crystal	space group	method	result
NbAuGe	Pnma	ML-r²SCAN	average linear thermal expansivity at T = 300 K 11 ppm/°C
Al8 As7 Sb1	F4̄3m, #216	ML-r²SCAN	average linear thermal expansivity at T = 300 K 5 ppm/°C
Ga5 Pd15 Sc3 Zn1	C2/m, #12	ML-r2SCAN, quasi-harmonic to first order	mean linear thermal expansion coefficient at 300 K from r2SCAN 13 ppm/°C
Al2 Mn1 O8 Te1	Cmmm, #65	ML-r2SCAN, quasi-harmonic to first order	mean linear thermal expansion coefficient at 300 K from r2SCAN 5 ppm/°C
Cd3N	P6322	ML-r²SCAN	average linear thermal expansivity at T = 300 K 19 ppm/°C
La1 Mn1 O8 W2	P1̄, #2	ML-r2SCAN, quasi-harmonic to first order	mean linear thermal expansion coefficient at 300 K from r2SCAN 6 ppm/°C
Mg1 W3	Fm3̄m, #225	ML-r²SCAN	average linear thermal expansivity at T = 300 K 6 ppm/°C
V9Zn2Ir6Au3	I-43d	ML-r²SCAN	average linear thermal expansivity at T = 300 K 9 ppm/°C
Os4ZnAl6Ge	P2	ML-r2SCAN, quasi-harmonic to first order	mean linear thermal expansion coefficient at 300 K from r2SCAN 7 ppm/°C
N3 Si2 Y1	Pba2, #32	ML-r2SCAN, quasi-harmonic to first order	mean linear thermal expansion coefficient at 300 K from r2SCAN 5 ppm/°C
Ba1 Hf1 N2	P4/nmm, #129	ML-r²SCAN	average linear thermal expansivity at T = 300 K 8 ppm/°C
C2 Co1 Ga2 Nb3	P3m1, #156	ML-r2SCAN, quasi-harmonic to first order	mean linear thermal expansion coefficient at 300 K from r2SCAN 7 ppm/°C
Ca1 O7 Pb1 Si2 Sr1	P3̄m1, #164	ML-r2SCAN+U	average linear thermal expansivity at T = 300 K 9 ppm/°C
V3Cr2WC3	P3m1	ML-r2SCAN, quasi-harmonic to first order	mean linear thermal expansion coefficient at 300 K from r2SCAN 6 ppm/°C
BaGd2SiGeS8	P2/c	ML-r²SCAN	average linear thermal expansivity at T = 300 K 13 ppm/°C
Ga1 In1 Se3	P6₁, #169	ML-r2SCAN+rVV10, quasi-harmonic to first order	mean linear thermal expansion coefficient at 300 K from r2SCAN 9 ppm/°C
LaSbSiO6	P312	ML-r2SCAN, quasi-harmonic to first order	mean linear thermal expansion coefficient at 300 K from r2SCAN 4 ppm/°C
O6 Sc1 Te1 Y1	P1̄, #2	ML-r2SCAN, quasi-harmonic to first order	mean linear thermal expansion coefficient at 300 K from r2SCAN 5 ppm/°C
B9 Li4 S9	P1̄, #2	ML-r²SCAN	average linear thermal expansivity at T = 300 K 21 ppm/°C
Lu6VPO14	P63	ML-r²SCAN	average linear thermal expansivity at T = 300 K 8 ppm/°C
Cs2NaFeF6	P21/c	ML-r2SCAN, quasi-harmonic to first order	mean linear thermal expansion coefficient at 300 K from r2SCAN 30 ppm/°C
Cu8 Ho3 Nb2 Tl9	Pm3̄m, #221	ML-r2SCAN, quasi-harmonic to first order	mean linear thermal expansion coefficient at 300 K from r2SCAN 18 ppm/°C
Co2 Cu3 O12 Y4	P4₁22, #91	ML-r2SCAN, quasi-harmonic to first order	mean linear thermal expansion coefficient at 300 K from r2SCAN 8 ppm/°C
MgMn2Ga2B6Pt3	P-3m1	ML-r²SCAN	average linear thermal expansivity at T = 300 K 10 ppm/°C
Cr2GeO4	I41/amd	ML-r²SCAN	average linear thermal expansivity at T = 300 K 7 ppm/°C
B4 Co2 Cr5 Mn2 Si1	Cmcm, #63	ML-r2SCAN, quasi-harmonic to first order	mean linear thermal expansion coefficient at 300 K from r2SCAN 9 ppm/°C
rankinite (tricalcium disilicate)	-	ML-r2SCAN, quasi-harmonic to first order	mean linear thermal expansion coefficient at 300 K from r2SCAN 10 ppm/°C
Ta3Cr	Immm	ML-r²SCAN	average linear thermal expansivity at T = 300 K 6 ppm/°C
Ga6 Ni3 Y2	P6̄2m, #189	ML-r2SCAN, quasi-harmonic to first order	mean linear thermal expansion coefficient at 300 K from r2SCAN 14 ppm/°C
Ge3 Nb16 Ti2	I4/mcm, #140	ML-r2SCAN, quasi-harmonic to first order	mean linear thermal expansion coefficient at 300 K from r2SCAN 7 ppm/°C
Sc3 Te4	Cmmm, #65	ML-r²SCAN	average linear thermal expansivity at T = 300 K 13 ppm/°C
B9 Ir6 Nb2 Sc4	P4̄m2, #115	ML-r2SCAN, quasi-harmonic to first order	mean linear thermal expansion coefficient at 300 K from r2SCAN 6 ppm/°C